# Properties predicted by machine learning for known or invented materials

LiLuMo2O8 (P2/c), at 300 K | ML-r²SCAN | Γ<sub>4ph</sub> as a percentage of Γ<sub>total</sub> for heat-carrying phonons: 14
LiNb<sub>5</sub>O<sub>8</sub> (P2<sub>1</sub>/c, monoclinic) | ML-r2SCAN shifted to the HSE06 gap | η<sub>max</sub> of an ideal 0.5 μm thick solar cell (direct transitions only): 24 %
W<sub>2</sub>Se<sub>3</sub>Sb<sub>3</sub> (Pm, monoclinic) | ML-r²SCAN | C12: 30 GPa
Mg<sub>6</sub>Fe<sub>7</sub>Si<sub>4</sub>Pd<sub>7</sub> (C2/m, monoclinic) | ML-r²SCAN | root-mean-square Fermi velocity: 3.4 ×10⁵ m/s